Throughout this document, values are a machine-learned model's estimates of what the named functional would produce, not calculations or measurements. Some random noise has been added.

If you need the work of adhesion (energy per area to part the interface into relaxed surfaces, leaving the impurity where the energy is lower) for a layer of TiN(001) on a substrate of Pd2Si(11-21) (Fe2P structure) with 0.29 ML of H sandwiched between them (remark: not checked against measurements), ML-r2SCAN gives about 0.97 J/m².
Applied to the interface between Al3Sc(111) and rutile-type MgF2(110) containing an amount of N equivalent to 1/2 ML (remark: not checked against measurements), ML-r2SCAN gives the relaxed separation energy per unit area as about 0.9 J/m2.
In ML-r2SCAN, the work of separation after relaxation associated with Li(110) deposited over S at a dose of 2.0e14 cm^-2 on N-ended Ta2N(-12-11) (ε-Fe2N structure) (remark: not checked against measurements) is about 2.06 J/m2.
With the ML-r2SCAN functional, the interfacial work of separation for Hf(0001) deposited over a sheet density of 6.0e14 H atoms per cm² on polar orthorhombic hafnia-type ZrO2(210) (remark: not checked against measurements) works out to 1.6 J/m2.
Turning to W(110) on FeSi-type RhSi(001) with 0.33 ML of C trapped beneath the film (remark: not checked against measurements), the ML-r2SCAN work of separation after relaxation amounts to 2.63 J/m2.
Method: ML-r2SCAN+rVV10; property: work of separation (relaxed, with the impurity staying on whichever surface gives the lower energy); structure: a film of Au(111) on fluorite-type SrF2(111) with H at a dose of 1.1e15 cm^-2 at the interface (remark: this method failed a lab check: a work of adhesion's change between two substrates); value: 0.38 J/m².
The predicted interfacial work of separation for V(110) on Hf-ended SrHfO3(101) (orthorhombic perovskite structure) with C at an areal density of 5.3 nm^-2 trapped beneath the film (remark: not checked against measurements), using ML-r2SCAN, is 1.6 J/m2.
This section concerns Rh(001)/B-ended NbB2(0001) (aluminium diboride structure) with Cl impurities at 5.2e14 cm⁻² between film and substrate (remark: not checked against measurements), whose relaxed work of separation (impurity left on the energetically preferred surface) in ML-r2SCAN is 1.2 J/m².
According to ML-r2SCAN, the film-substrate work of separation (including relaxation, with the impurity remaining on the surface where it is more stable) for a film of Cr(110) on rock salt-type TaN(110) with H at 9.8 atoms per nm² at the interface (remark: not checked against measurements) equals 3.0 J/m².
